AlAs0.25P0.75/AlP on GaAs(001) | ML-HSE06 with spin–orbit coupling (remark: this method failed a lab check) | valence band lineup (AlAs0.25P0.75 measured from AlP): 0.11 eV
GaN/In0.125Al0.375Ga0.5N, pseudomorphic on Al0.1875Ga0.8125N(0001) | ML-HSE06 with spin–orbit coupling (remark: this method failed a lab check) | valence band lineup (GaN measured from In0.125Al0.375Ga0.5N): 0.10 eV
GaSb/Al0.625Ga0.375As0.4375Sb0.5625 on Al0.6875Ga0.3125Sb(110) | ML-HSE06 with spin–orbit coupling (remark: this method failed a lab check) | valence band lineup (GaSb measured from Al0.625Ga0.375As0.4375Sb0.5625): 0.40 eV
Si0.125Ge0.875/Si0.875Ge0.125, pseudomorphic on Si(110) | ML-HSE06 with spin–orbit coupling (remark: this method failed a lab check) | valence band lineup (Si0.125Ge0.875 measured from Si0.875Ge0.125): 0.81 eV
Zn0.5Mg0.5S/AlAs on AlAs0.75P0.25(001) | ML-HSE06 with spin–orbit coupling (remark: this method failed a lab check) | valence band lineup (Zn0.5Mg0.5S measured from AlAs): -1.62 eV
In0.6875Ga0.3125As/In0.75Ga0.25As0.0625P0.9375, pseudomorphic on In0.625Al0.375As(001) | ML-HSE06 with spin–orbit coupling (remark: this method failed a lab check) | valence band lineup (In0.6875Ga0.3125As measured from In0.75Ga0.25As0.0625P0.9375): 0.29 eV
In0.75Al0.25P/In0.5Al0.5As0.5Sb0.5 on In0.625Al0.375As(001) | ML-HSE06 with spin–orbit coupling (remark: this method failed a lab check) | valence band lineup (In0.75Al0.25P measured from In0.5Al0.5As0.5Sb0.5): -0.75 eV
In0.75Ga0.25As/GaAs0.5625Sb0.4375, pseudomorphic on In0.4375Al0.5625As(001) | ML-HSE06 with spin–orbit coupling (remark: this method failed a lab check) | valence band lineup (In0.75Ga0.25As measured from GaAs0.5625Sb0.4375): -0.26 eV
In0.125Al0.875Sb/Al0.9375Ga0.0625As0.375P0.625, pseudomorphic on In0.1875Ga0.8125As(110) | ML-HSE06 with spin–orbit coupling (remark: this method failed a lab check) | valence band lineup (In0.125Al0.875Sb measured from Al0.9375Ga0.0625As0.375P0.625): 1.41 eV
In0.625Al0.25Ga0.125As/AlAs0.375P0.625, pseudomorphic on InP(001) | ML-HSE06 with spin–orbit coupling (remark: this method failed a lab check) | valence band lineup (In0.625Al0.25Ga0.125As measured from AlAs0.375P0.625): 0.41 eV
ZnSe/In0.125Al0.875As0.9375Sb0.0625, pseudomorphic on GaAs(001) | ML-HSE06 with spin–orbit coupling (remark: this method failed a lab check) | valence band lineup (ZnSe measured from In0.125Al0.875As0.9375Sb0.0625): -0.73 eV
In0.3125Al0.6875P/Al0.5Ga0.5As0.125Sb0.875, pseudomorphic on InP(001) | ML-HSE06 with spin–orbit coupling (remark: this method failed a lab check) | valence band lineup (In0.3125Al0.6875P measured from Al0.5Ga0.5As0.125Sb0.875): -1.11 eV
AlAs/AlAs0.8125P0.1875 on GaAs(110) | ML-HSE06 with spin–orbit coupling (remark: this method failed a lab check) | valence band lineup (AlAs measured from AlAs0.8125P0.1875): 0.08 eV
In0.25Ga0.75As0.25Sb0.75/Al0.4375Ga0.5625As, pseudomorphic on GaSb(001) | ML-HSE06 with spin–orbit coupling (remark: this method failed a lab check) | valence band lineup (In0.25Ga0.75As0.25Sb0.75 measured from Al0.4375Ga0.5625As): 0.39 eV
AlP0.625Sb0.375/In0.3125Al0.6875P, pseudomorphic on GaAs(001) | ML-HSE06 with spin–orbit coupling (remark: this method failed a lab check) | valence band lineup (AlP0.625Sb0.375 measured from In0.3125Al0.6875P): 0.79 eV
In0.375Al0.375Ga0.25As/GaP0.25Sb0.75 on InP(001) | ML-HSE06 with spin–orbit coupling (remark: this method failed a lab check) | valence band lineup (In0.375Al0.375Ga0.25As measured from GaP0.25Sb0.75): -0.71 eV
AlP0.625Sb0.375/GaAs on GaAs(001) | ML-HSE06 with spin–orbit coupling (remark: this method failed a lab check) | valence band lineup (AlP0.625Sb0.375 measured from GaAs): -0.04 eV
Al0.25Ga0.75P/GaSb, pseudomorphic on In0.25Al0.75As(001) | ML-HSE06 with spin–orbit coupling (remark: this method failed a lab check) | valence band lineup (Al0.25Ga0.75P measured from GaSb): -1.25 eV
GaAs0.625P0.375/Si0.53125Ge0.46875 on Si0.25Ge0.75(001) | ML-HSE06 with spin–orbit coupling (remark: this method failed a lab check) | valence band lineup (GaAs0.625P0.375 measured from Si0.53125Ge0.46875): -0.26 eV
Hg0.375Zn0.625S/In0.875Ga0.125P, pseudomorphic on GaAs(001) | ML-HSE06 with spin–orbit coupling (remark: this method failed a lab check) | valence band lineup (Hg0.375Zn0.625S measured from In0.875Ga0.125P): -0.68 eV
In0.6875Al0.3125P/In0.0625Al0.9375As0.5Sb0.5, pseudomorphic on GaAs(110) | ML-HSE06 with spin–orbit coupling (remark: this method failed a lab check) | valence band lineup (In0.6875Al0.3125P measured from In0.0625Al0.9375As0.5Sb0.5): -0.83 eV
Si0.84375Ge0.15625/Si0.5Ge0.5, pseudomorphic on Ge(001) | ML-HSE06 with spin–orbit coupling (remark: this method failed a lab check) | valence band lineup (Si0.84375Ge0.15625 measured from Si0.5Ge0.5): -0.16 eV
ZnS/In0.25Ga0.75P, pseudomorphic on AlP(001) | ML-HSE06 with spin–orbit coupling (remark: this method failed a lab check) | valence band lineup (ZnS measured from In0.25Ga0.75P): -1.13 eV
In0.4375Ga0.5625As0.625P0.375/Hg0.0625Zn0.9375Se0.9375Te0.0625, pseudomorphic on Si0.25Ge0.75(001) | ML-HSE06 with spin–orbit coupling (remark: this method failed a lab check) | valence band lineup (In0.4375Ga0.5625As0.625P0.375 measured from Hg0.0625Zn0.9375Se0.9375Te0.0625): 0.60 eV